Estimates, from a fitted model

Table. ML-estimated electron work function [eV].
Co0.2Ni0.8Si2 (Fm-3m, cubic), 4.88
ZrH6CNCl3, 5.00
ZrS1.74Se0.26 (P-3m1, trigonal), 5.31
BiSeCl, 5.16
La0.62Ca0.38B6, 2.68
Sr3ZnS4, 3.95
CsPtCl3, 5.04
H20Ge3I9C7N9, 4.97
Co0.95Mn0.05, 4.82
Ho6Sm (Pm-3m, cubic), 3.04
V2S5 (Pmmn, orthorhombic), 5.13
AlSe, 5.36
GaTeAsSe2, 5.24
TlBi0.2Sb0.8Te2, 4.77
La0.41Yb0.59B6, 2.89
OH6NSnBr3 (Pm-3m), 4.77